Approximate values: calculated results with some random noise added.

With the approximate r2SCAN functional, the pairing energy (($\mathrm{Mg_{Si}}$-$\mathrm{Mg_{Si}}$)$^{0}$ formed from $\mathrm{Mg_{Si}}^{0}$ + $\mathrm{Mg_{Si}}^{0}$, > 0 is attractive) for substitutional Mg on the Si site adjacent to substitutional Mg on the Si site (MgSi–MgSi) in 4H-SiC (remark: Mg_Si–Mg_Si can rearrange into a lower defect) works out to about 0.13 eV.
For a system consisting of substitutional N on the C site adjacent to a H interstitial ($\mathrm{N_{C}}$–$\mathrm{H_{i}}$) in 4H-SiC (P6$_3$mc), the approximate HSE06 pairing energy (E$_F$ at the VBM, > 0 is attractive) is about -0.42 eV.
Entry for substitutional Zr on the Hf site adjacent to a H interstitial ($\mathrm{Zr_{Hf}}$–$\mathrm{H_{i}}$) in o-HfO$_2$ (Pca2$_1$): approximate r2SCAN pairing energy (($\mathrm{Zr_{Hf}}$-$\mathrm{H_{i}}$)$^{+}$ formed from $\mathrm{Zr_{Hf}}^{0}$ + $\mathrm{H_{i}}^{+}$, > 0 is attractive) = about -0.29 eV.
The short answer is that the approximate PBE0 pairing energy (($\mathrm{C_{O}}$-$\mathrm{Sr_{Hf}}$)$^{3-}$ formed from $\mathrm{C_{O}}^{-}$ + $\mathrm{Sr_{Hf}}^{2-}$, > 0 is attractive) for C on O's site next to Sr on Hf's site in HfZrO4 (Pc, an ordered alloy) is about -0.39 eV.
Turning to substitutional Al on the Ga site adjacent to the O self-interstitial ($\mathrm{Al_{Ga}}$–$\mathrm{O_{i}}$) in monoclinic indium gallium zinc oxide (InGaZnO$_4$) (P2/m, an ordered alloy), the approximate HSE06 pairing energy (($\mathrm{Al_{Ga}}$-$\mathrm{O_{i}}$)$^{0}$ formed from $\mathrm{Al_{Ga}}^{0}$ + $\mathrm{O_{i}}^{0}$, > 0 is attractive) amounts to about 0.2 eV.
Going by approximate HSE06, the pairing energy (E$_F$ at midgap, > 0 is attractive) for substitutional Al on the Ga site adjacent to substitutional S on the O site (AlGa–SO) in β-Ga$_2$O$_3$ (C2/m) should be about -0.18 eV.
Note that the approximate HSE06 pairing energy (($\mathrm{F_{O}}$-$\mathrm{N_{O}}$)$^{+}$ formed from $\mathrm{F_{O}}^{+}$ + $\mathrm{N_{O}}^{0}$, > 0 is attractive) for substitutional F on the O site adjacent to substitutional N on the O site (FO–NO) in o-HfO$_2$ (Pca2$_1$) is about 0.09 eV.
Based on approximate HSE06, the pairing energy (E$_F$ at the VBM, > 0 is attractive) for substitutional Fe on the Ga site adjacent to a Ga vacancy (FeGa–VGa) in wurtzite GaN is estimated at 0.11 eV.
